Surrogate-model predictions

PtSn(10-10) with a LiPb(11-20) overlayer by estimated r2SCAN+rVV10 => W_sep 1.27 J m⁻²
Pt3Ge(101) with an Ag(111) overlayer by estimated r2SCAN+rVV10 => W_sep 2.6 J m⁻²
Al(111) with a Hf3Ge2(110) overlayer by estimated r2SCAN+rVV10 => W_sep 2.91 J m⁻²
LiPd(10-10) with a LaRu2(110) overlayer by estimated r2SCAN+rVV10 => W_sep 3.12 J m⁻²
Sr2Sn(100) with a Mo5Si3(101) overlayer by estimated r2SCAN+rVV10 (remark: this method failed a lab check: work of separation) => W_sep 1.9 J m⁻²
AgYTe2(001) with a Nb5Si3(100) overlayer by estimated r2SCAN+rVV10 (remark: this method failed a lab check: work of separation) => W_sep 1.59 J m⁻²
Mg(0001) with an A15 W(100) overlayer by estimated r2SCAN+rVV10 => W_sep 2.91 J m⁻²
RuGe(100) with a Ti5Si4(001) overlayer by estimated r2SCAN+rVV10 (remark: this method failed a lab check: work of separation) => W_sep 3.97 J m⁻²
NiAl(110)/BeO(11−20) by estimated r2SCAN+rVV10 (remark: this method failed a lab check: a work of adhesion's change between two substrates) => W_sep 0.5 J m⁻²
Ge2Sb2Te5(0001) with a NbSe2(0001) overlayer by estimated r2SCAN+rVV10 (remark: this method failed a lab check: work of separation) => W_sep 0.33 J m⁻²
Pnma Fe3C(010) on F-43m AlAs(110) by estimated r2SCAN+rVV10 (remark: this method failed a lab check: work of separation) => W_sep 2.16 J m⁻²
Ti(0001)/WSi-terminated W5Si3(110) by estimated r2SCAN+rVV10 (remark: this method has passed no lab check, and failed one on pairs that react) => W_sep 5.01 J m⁻²
SrTl(110) with a LaPt2(110) overlayer by estimated r2SCAN+rVV10 => W_sep 2.09 J m⁻²
ZnSnSb2(110) with a V8N(110) overlayer by estimated r2SCAN+rVV10 (remark: this method failed a lab check: work of separation) => W_sep 3.02 J m⁻²
CaO2(001) with a Ba2ZnAs2(010) overlayer by estimated r2SCAN+rVV10 => W_sep 0.9 J m⁻²
Sr(001)/Y2Si2O7(110) by estimated r2SCAN+rVV10 (remark: this method failed a lab check: a work of adhesion's change between two substrates) => W_sep 0.82 J m⁻²
LaOBr(001) with a Pb2O3(10-1) overlayer by estimated r2SCAN+rVV10 => W_sep 0.28 J m⁻²
Lu2Ti2O7(110) with a LaPd3(110) overlayer by estimated r2SCAN+rVV10 (remark: this method failed a lab check: work of separation) => W_sep 1.4 J m⁻²
monoclinic MoTe2(001) with a W5Si3(101) overlayer by estimated r2SCAN+rVV10 => W_sep 1.38 J m⁻²
InP(100) with a CuTe(001) overlayer by estimated r2SCAN+rVV10 (remark: this method failed a lab check: work of separation) => W_sep 0.42 J m⁻²
Fd-3m ZnGa2O4(100) on P63/mmc AgAlO2(10-10) by estimated r2SCAN+rVV10 => W_sep 0.96 J m⁻²
trigonal La2O3(0001) with a CaAg(001) overlayer by estimated r2SCAN+rVV10 (remark: this method failed a lab check: work of separation) => W_sep 0.98 J m⁻²
PmPo(100) with a Re(10-10) overlayer by estimated r2SCAN+rVV10 => W_sep 2.54 J m⁻²
trigonal La2O3(0001) with a CaH2(001) overlayer by estimated r2SCAN+rVV10 => W_sep 0.99 J m⁻²